Estimated by a model fitted to DFT

Calculations on the P-31c Ti6O(0001)/P6_3/mmc WB2(0001) interface with ML-predicted r²SCAN+rVV10 yield a work of separation of 7.7 J/m².
Calculations on the Pm-3m RbCaF3(100)/F-43m NbRuSb(100) interface with ML-predicted r²SCAN+rVV10 yield a work of separation of 0.8 J/m².
With ML-predicted r²SCAN+rVV10, we obtain for the I4/mmm NbGa3(101)/Fd-3m LaRh2(100) interface a work of separation of 3.3 J/m².
Calculations on the I4_1/amd TiO2(101)/Fddd Sc2S3(001) interface with ML-predicted r²SCAN+rVV10 yield a work of separation of 1.1 J/m².
Calculations on R-3c NaNO3(0001) on R-3c TeO3(0001) with ML-predicted r²SCAN+rVV10 yield a work of separation of 0.6 J/m².
Calculations on Pm-3m ThTe(111) on Pnma SnSe(100) with ML-predicted r²SCAN+rVV10 (remark: this method failed a lab check: work of separation) yield a work of separation of 1.6 J/m².
With ML-predicted r²SCAN+rVV10, we obtain for Fd-3m YNi2(111) on Fm-3m MgS(100) (remark: this method failed a lab check: work of separation) a work of separation of 1.4 J/m².
With ML-predicted r²SCAN+rVV10, we obtain for the Pm-3m AuZn(100)/Fd-3m ZnGa2O4(100) interface (remark: this method failed a lab check: work of separation) a work of separation of 1.8 J/m².